At the ML-DFT-r2SCAN level, a neutral vacant Sr site in BiF5Sr (space group Pbcm) (Sr-rich) shows an E_f of 13.5 eV.

At the ML-r2SCAN with HSE06 band edges level, an YPt3/InAlP2(110) Schottky contact (remark: this method failed a lab check) shows an n-type barrier height of 1.1 eV.

At the ML-r2SCAN+rVV10 with HSE06 band edges level, a CdSnP2(110) (I-42d)/ZnCN2(100) (I-42d) stack shows a VBO (CdSnP2 relative to ZnCN2) of 1.5 eV.

At the ML-DFT-r2SCAN level, Ba9Zr2Al20SnO44 (space group P21/c) shows an electron effective mass of 1.8 m_0.